orthorhombic Pb2OClF(001)/rhombohedral Ba2NF(0001) interface by ML-r2SCAN+rVV10 with HSE06 band edges => conduction band offset Ec(Pb2OClF) − Ec(Ba2NF) -1.3 eV
P21/c Ba2TiO4(010) on R-3c Al2O3(0001) by ML-r2SCAN+rVV10 with HSE06 band edges => conduction band offset Ec(Ba2TiO4) − Ec(Al2O3) -1.5 eV
P-4m2 AlGaAs2(001) [zincblende (100)] on Pnma GeS(100) by ML-r2SCAN+rVV10 with HSE06 band edges => conduction band offset Ec(AlGaAs2) − Ec(GeS) 0.4 eV
TiO2(112) [I41/amd]/rhombohedral NaTmS2(10-14) interface by ML-r2SCAN+rVV10 with HSE06 band edges (remark: 4f levels left out) => conduction band offset Ec(TiO2) − Ec(NaTmS2) -2.0 eV
vacancy-ordered double perovskite Cs2ZrCl6(100)/hexagonal SrIn2P2(10-10) interface by ML-r2SCAN+rVV10 with HSE06 band edges => conduction band offset Ec(Cs2ZrCl6) − Ec(SrIn2P2) -0.5 eV
tetragonal ZnSnP2(110)/orthorhombic Ca3GeO(121) interface by ML-r2SCAN+rVV10 with HSE06 band edges => conduction band offset Ec(ZnSnP2) − Ec(Ca3GeO) 0.1 eV
P21/c SrNb2O6(010) on Fd-3m Si(110) by ML-r2SCAN+rVV10 with HSE06 band edges => conduction band offset Ec(SrNb2O6) − Ec(Si) -0.2 eV
P31c Ge3N4(10-10) on I4/mmm Bi2O2Se(103) by ML-r2SCAN+rVV10 with HSE06 band edges => conduction band offset Ec(Ge3N4) − Ec(Bi2O2Se) 2.3 eV
P63mc InN(0001)A on Cmc21 HfGeTe4(010) by ML-r2SCAN+rVV10 with HSE06 band edges => conduction band offset Ec(InN) − Ec(HfGeTe4) -1.3 eV
Pnma LaYO3(100) on Fm-3m ScN(100) by ML-r2SCAN+rVV10 with HSE06 band edges => conduction band offset Ec(LaYO3) − Ec(ScN) 2.9 eV
I4/mmm Sr4As2O(001) on Fd-3m La2Hf2O7(110) by ML-r2SCAN+rVV10 with HSE06 band edges => conduction band offset Ec(Sr4As2O) − Ec(La2Hf2O7) -0.7 eV
cubic MgSe2(110)/tetragonal Ba2ZrO4(001) interface by ML-r2SCAN+rVV10 with HSE06 band edges => conduction band offset Ec(MgSe2) − Ec(Ba2ZrO4) -1.3 eV
F-43m CdTe(110) on P-421m BaSe3(100) by ML-r2SCAN+rVV10 with HSE06 band edges => conduction band offset Ec(CdTe) − Ec(BaSe3) 0.0 eV
orthorhombic GeSe(100)/PbFCl-type LaSF(001) interface by ML-r2SCAN+rVV10 with HSE06 band edges => conduction band offset Ec(GeSe) − Ec(LaSF) 1.0 eV
β-PbF2(110)/cubic SrS(100) interface by ML-r2SCAN+rVV10 with HSE06 band edges => conduction band offset Ec(PbF2) − Ec(SrS) -0.1 eV
Fm-3m LiF(100) on I-42d CuGaSe2(101) by ML-r2SCAN+rVV10 with HSE06 band edges => conduction band offset Ec(LiF) − Ec(CuGaSe2) 5.6 eV
hexagonal BeO(10-10)/cubic Ba2MgWO6(100) interface by ML-r2SCAN+rVV10 with HSE06 band edges => conduction band offset Ec(BeO) − Ec(Ba2MgWO6) 4.8 eV
P-3m1 CaI2(0001) on Fd-3m MgAl2O4(100) by ML-r2SCAN+rVV10 with HSE06 band edges => conduction band offset Ec(CaI2) − Ec(MgAl2O4) -1.0 eV
trigonal Mg3Nb6O11(11-20)/C-type Dy2O3(110) interface by ML-r2SCAN+rVV10 with HSE06 band edges (remark: 4f levels left out) => conduction band offset Ec(Mg3Nb6O11) − Ec(Dy2O3) -1.0 eV
orthorhombic GeSe(100)/cubic Si(110) interface by ML-r2SCAN+rVV10 with HSE06 band edges => conduction band offset Ec(GeSe) − Ec(Si) 0.1 eV
tetragonal Ca4As2O(101)/tetragonal HfO2(100) interface by ML-r2SCAN+rVV10 with HSE06 band edges => conduction band offset Ec(Ca4As2O) − Ec(HfO2) -0.9 eV
orthorhombic Sb2S3(100)/cubic CaF2(110) interface, lattice match 2 by ML-r2SCAN+rVV10 with HSE06 band edges => conduction band offset Ec(Sb2S3) − Ec(CaF2) -4.1 eV
I4/mcm TlInTe2(110) on C2/m As2Te3(001), fit 2 by ML-r2SCAN+rVV10 with HSE06 band edges => conduction band offset Ec(TlInTe2) − Ec(As2Te3) 0.3 eV
monoclinic SrBi2O4(100)/cubic Mg2Sn(111) interface by ML-r2SCAN+rVV10 with HSE06 band edges => conduction band offset Ec(SrBi2O4) − Ec(Mg2Sn) 0.1 eV
cubic GaAs(110)/orthorhombic ScAlN2(100) [wurtzite (11-20)] interface by ML-r2SCAN+rVV10 with HSE06 band edges => conduction band offset Ec(GaAs) − Ec(ScAlN2) -1.4 eV
monoclinic YNbO4(010)/hexagonal SrP(10-10) interface by ML-r2SCAN+rVV10 with HSE06 band edges => conduction band offset Ec(YNbO4) − Ec(SrP) -0.2 eV
Pca21 ZrO2(210) on P21/m HfS3(001) by ML-r2SCAN+rVV10 with HSE06 band edges => conduction band offset Ec(ZrO2) − Ec(HfS3) 3.2 eV
hexagonal WSe2(0001)/cubic Y2O3(110) interface by ML-r2SCAN+rVV10 with HSE06 band edges => conduction band offset Ec(WSe2) − Ec(Y2O3) -3.3 eV
cubic SrF2(111)/SiC(110) [F-43m] interface by ML-r2SCAN+rVV10 with HSE06 band edges => conduction band offset Ec(SrF2) − Ec(SiC) 1.8 eV
post-perovskite CaPtO3(110)/cubic PbS(100) interface, lattice match 2 by ML-r2SCAN+rVV10 with HSE06 band edges => conduction band offset Ec(CaPtO3) − Ec(PbS) 1.6 eV
monazite-type LaVO4(001)/cubic ZnSe(110) interface by ML-r2SCAN+rVV10 with HSE06 band edges => conduction band offset Ec(LaVO4) − Ec(ZnSe) -0.3 eV
orthorhombic TaVO5(010)/cubic CaF2(111) interface by ML-r2SCAN+rVV10 with HSE06 band edges => conduction band offset Ec(TaVO5) − Ec(CaF2) -4.5 eV